Surrogate-model predictions

silica (SiO₂) (P3₂21), migration of the Ge interstitial, α-quartz, +4 charge state / ML-HSE06 hybrid DFT / migration barrier: 0.64 eV
HZO (HfZrO₄) (Pc), Re replacing Zr complexed with W replacing Hf (Re(Zr)–W(Hf)), an ordered alloy / ML-HSE06 hybrid DFT / complex binding energy (neutral defects, positive means attraction): 0.26 eV